Estimates, from a fitted model

For each compound: ML-estimated ε_0; ML-estimated enthalpy of formation [eV atom⁻¹]; ML-estimated band gap [eV]; ML-estimated Debye temperature θ_D [K]; ML-estimated bulk modulus [gigapascals]
Dy0.5Eu0.5ZnO3: 17.5 -2.7 2.70 398 149
orthorhombic GaAsH12S2Cl2O11 (Pna21): 6.0 -1.1 5.34 309 20.6
Ce2FeS4: 20.3 -1.9 1.27 292 73
Ba2Tb0.7Tm0.3NbCe0.018O6.036: 40.7 -3.4 3.73 425 143
Gd2GeTeO4: 16.6 -2.8 2.31 310 102
K3Al2F9: 6.3 -3.6 10.83 392 39.8
Ba2YbAsO6: 19.2 -3.0 3.75 395 125
Ba2GdNb0.95Ta0.05Ce0.018O6.036: 44.0 -3.4 4.03 395 141